These calculated values have been blurred a little, so none is exact.

The lowest energy found relative to the nearest pair (charge +1, 3.74 Å apart) obtained with approximate r²SCAN for the (P_{N} + C_{Ga}) complex in GaN (remark: C_Ga–P_N(+1) can rearrange into a lower defect; C_Ga–P_N can rearrange into a lower defect) is 1.66 eV.
For B on Si's site next to F on O's site in α-quartz SiO2 (P3221), the lowest energy found relative to the nearest pair (charge 0, 3.62 Å apart) expected from approximate r²SCAN is about 2.32 eV.
Method: approximate r²SCAN; property: lowest energy found relative to the nearest pair (charge -1, 4.75 Å apart); structure: the (F_{O} + C_{O}) complex in m-ZrO2; value: about 0.20 eV.
This section concerns the (P_{C} + B_{C}) complex in C (Fd-3m, #227), whose lowest energy found relative to the nearest pair (charge 0, 2.95 Å apart) in approximate r²SCAN is about -0.10 eV.
In the case of the (Ga_{Si} + C_{Si}) complex in Si, the lowest energy found relative to the nearest pair (charge -1, 4.52 Å apart) from approximate r²SCAN is about 0.48 eV.
For a system consisting of the (V_{O} + Mg_{In}) complex in c-In2O3, the approximate r²SCAN lowest energy found relative to the nearest pair (charge +1, 4.3 Å apart) is about 0.63 eV.
The value we adopt for the approximate r²SCAN lowest energy found relative to the nearest pair (charge 0, 4.4 Å apart) of the (Nb_{Zr} + N_{O}) complex in monoclinic ZrO2 (P2_1/c, #14) is 0.3 eV.
Note on the (Si_{Ge} + N_{Ge}) complex in Ge: lowest energy found relative to the nearest pair (charge +1, 5.68 Å apart) with approximate r²SCAN is 0.09 eV.
This section concerns the (V_{O} + V_{Al}) complex in rhombohedral LaAlO3 (R-3c, #167), whose lowest energy found relative to the nearest pair (charge -1, 4.14 Å apart) in approximate r²SCAN is about 0.9 eV.
We report the approximate r²SCAN lowest energy found relative to the nearest pair (charge +1, 3.34 Å apart) for the (V_{O} + Al_{Si}) complex in Si2N2O (Cmc2_1, #36) as 0.51 eV.
We consider C on O's site next to Lu on Hf's site in monoclinic HfO2 (P21/c), for which the approximate r²SCAN lowest energy found relative to the nearest pair (charge -3, 4.49 Å apart) is -0.52 eV.
The lowest energy found relative to the nearest pair (charge 0, 3.85 Å apart) for the (Te_{Si} + Pt_{Si}) complex in Si, according to approximate r²SCAN, is about 0.64 eV.
The table lists the approximate r²SCAN lowest energy found relative to the nearest pair (charge 0, 4.79 Å apart) for the (La_{Zr} + F_{O}) complex in HfZrO4 (Pc, #7, ordered mixed crystal) as 0.27 eV.
The lowest energy found relative to the nearest pair (charge -4, 4.24 Å apart) for the (Ca_{Hf} + C_{O}) complex in monoclinic HfO2, according to approximate r²SCAN, is -0.6 eV.
For the (Sn_{C} + S_{C}) complex in C (Fd-3m, #227), the lowest energy found relative to the nearest pair (charge +2, 2.95 Å apart) expected from approximate r²SCAN is about -1.16 eV.
The lowest energy found relative to the nearest pair (charge +1, 4.37 Å apart) for the (Si_{Al} + B_{Al}) complex in AlN, according to approximate r²SCAN, is about -0.05 eV.
Approximate r²SCAN lowest energy found relative to the nearest pair (charge -3, 4.24 Å apart) for the (Ga_{Hf} + C_{O}) complex in HfZrO4 (Pc, #7, ordered mixed crystal): about 0.38 eV.
